# Learned estimates of DFT results for materials that may not exist

monoclinic Ni$_{3}$Cu$_{4}$Ta$_{2}$Ge$_{6}$O$_{24}$ [C2/c, No. 15] / ML-r2SCAN+U / largest sphere-integrated spin magnetisation: 1.69 μ_B
tetragonal MgAu$_{6}$V [P4/mmm, No. 123] / ML-r2SCAN / largest sphere-integrated spin magnetisation: 2.65 μ_B
monoclinic Se$_{2}$RuO$_{2}$Cl$_{11}$ [C2/c, No. 15] / ML-r2SCAN+rVV10 / largest sphere-integrated spin magnetisation: 1.19 μ_B
monoclinic CrMg$_{5}$O$_{6}$ [C2/m, No. 12] / ML-r2SCAN / largest sphere-integrated spin magnetisation: 3.17 μ_B
Sr2MnTeSe5 [Cmc21] / ML-r2SCAN+rVV10 / largest sphere-integrated spin magnetisation: 4.01 μ_B
V2CoCu2AgAl2 [P1] / ML-r2SCAN / largest sphere-integrated spin magnetisation: 1.42 μ_B
trigonal IrMnNiO$_{6}$ [P-31c, No. 163] / ML-r2SCAN+U / largest sphere-integrated spin magnetisation: 2.45 μ_B
orthorhombic Ga$_{5}$Fe$_{3}$ [Cmcm, No. 63] / ML-r2SCAN / largest sphere-integrated spin magnetisation: 2.46 μ_B
monoclinic UNi$_{2}$Cs$_{2}$S$_{4}$ [C2/m, No. 12] / ML-r2SCAN / largest sphere-integrated spin magnetisation: 1.56 μ_B
NaCo2F11 [I4/mcm] / ML-r2SCAN / largest sphere-integrated spin magnetisation: 1.99 μ_B
orthorhombic Y$_{8}$Si$_{26}$Ir$_{9}$Se$_{6}$ [Ibam, No. 72] / ML-r2SCAN / largest sphere-integrated spin magnetisation: 0.26 μ_B
monoclinic FeAcBa$_{2}$O$_{5}$ [P2$_{1}$/c, No. 14] / ML-r2SCAN+U / largest sphere-integrated spin magnetisation: 3.71 μ_B
orthorhombic CrLa$_{2}$CaN$_{4}$ [Cmcm, No. 63] / ML-r2SCAN / largest sphere-integrated spin magnetisation: 1.34 μ_B
hexagonal Fe$_{12}$Sb$_{7}$ [P-6, No. 174] / ML-r2SCAN / largest sphere-integrated spin magnetisation: 3.03 μ_B
orthorhombic CrNa$_{3}$N$_{3}$ [Cmcm, No. 63] / ML-r2SCAN / largest sphere-integrated spin magnetisation: 0.79 μ_B
tetragonal Rh$_{3}$Mo$_{4}$CoSc$_{9}$Tb$_{3}$ [P4/mmm, No. 123] / ML-r2SCAN (remark: 4f moments left out) / largest sphere-integrated spin magnetisation: 1.32 μ_B